Machine-learning estimates, not calculations

4H-SiC (space group P63mc), S on Si's site next to Sc on Si's site by surrogate HSE06 (remark: shallow levels aren't counted) -> transition level above valence band (0/-1) 2.7 eV
polar orthorhombic HfO2, one In atom in place of a host Hf atom immediately neighbouring Si at a site normally held by Hf by surrogate HSE06 (remark: shallow levels aren't counted) -> ε(+2/+1) referenced to the valence band edge 0.41 eV
α-Al2O3, Lu on Al's site next to Ti on Al's site by ML-estimated HSE06 (remark: shallow levels aren't counted) -> ε(-1/-2) − E_V 8.11 eV
α-quartz SiO2, Be_Si-S_O complex by ML-predicted HSE06 (remark: shallow levels aren't counted) -> transition level for +2/+1 relative to the VBM 1.48 eV
m-ZrO2, complex of a Nb atom occupying a Zr site and S in place of one O atom by surrogate HSE06 (remark: shallow levels aren't counted) -> ε(+3/+1) above the valence band maximum 1.73 eV
orthorhombic Si2N2O, N at a site normally held by O with interstitial Cl as its nearest neighbour by estimated HSE06 (remark: shallow levels aren't counted) -> +1/0 level relative to the VBM 0.91 eV
bixbyite In2O3, nearest-neighbour configuration of H at an interstitial site and Li at a site normally held by In by surrogate HSE06 (remark: shallow levels aren't counted) -> 0/-1 level, VBM-referenced 0.86 eV